Estimated by a model fitted to DFT

compound	case	method	remark	transition level above valence band (0/-1) [eV]
β-Si3N4	C at a N site beside C in place of one N atom	surrogate HSE06	shallow levels aren't counted	2.59